Machine-learning estimates, not calculations

Compound, Theory, Remark, Work of separation [J/m²]
cubic TiRu(100) deposited on orthorhombic Rb2ZnCl4(010), ML-r²SCAN+rVV10, this method failed a lab check: work of separation, 0.66
hexagonal NbSi2(10-10) deposited on tetragonal YSi2(001), ML-r²SCAN+rVV10, -, 2.6
V(110) on PtSi(210) (MnP structure), ML-r²SCAN+rVV10, "this method has passed no lab check, and failed one on pairs that react", 3.86
orthorhombic CrB(111) deposited on cubic TbHg(111), ML-r²SCAN+rVV10, -, 3.05
tetragonal Sr2Nb5O9(001) deposited on cubic Co2MnSi(111), ML-r²SCAN+rVV10, -, 2.29
tetragonal LuPO4(100) deposited on cubic BP(110), ML-r²SCAN+rVV10, -, 0.4
Pm-3n W(100) on Pnma Co2Si(001), ML-r²SCAN+rVV10, -, 5.51
Pd(111) on V2C(111) (ζ-Fe2N structure), ML-r²SCAN+rVV10, "this method has passed no lab check, and failed one on pairs that react", 4.1
cubic RhSi(100) deposited on zircon-type ZrSiO4(110), ML-r²SCAN+rVV10, this method failed a lab check: work of separation, 0.71
orthorhombic Fe3Al2Si4(010) deposited on trigonal AlPO4(10-10), ML-r²SCAN+rVV10, this method failed a lab check: work of separation, 0.98
monoclinic Co2Al9(001) deposited on tetragonal Pt2Si(100), ML-r²SCAN+rVV10, -, 3.49
Cu3Au(111) deposited on LaInO3(100), ML-r²SCAN+rVV10, this method failed a lab check: a work of adhesion's change between two substrates, 1.26